Surrogate-model predictions

ytterbium (111)/Hf$_3$Ge$_2$ (110) interface
functional: surrogate r2SCAN+rVV10
ideal work of separation (W$_{sep}$): 2.71 J m⁻²

lanthanum oxytelluride (101)/CuRhO$_2$ (10-14) interface
functional: surrogate r2SCAN+rVV10
ideal work of separation (W$_{sep}$): 1.6 J m⁻²